Predictions of a model fitted to DFT (not first-principles results)

- Mg₃Al₂N₄ (Pnna, No. 52), calculated at 300 K: ML-r2SCAN median heat-carrier speed 5.12 km/s
- KCoY₄O₆F₃ (P6₃mc, No. 186): ML-r2SCAN+U estimated minimum direct band gap 3.37 eV
- Ca₃Mn₂NiSn₃P₂O₁₈ (P2₁/m, No. 11): ML-r2SCAN+U vibrational Helmholtz free energy at 50 K 75.3 meV/atom
- FeCr3C2 (P4/nmm): ML-r2SCAN spin polarization ratio at the Fermi energy (absolute value) 2.0 %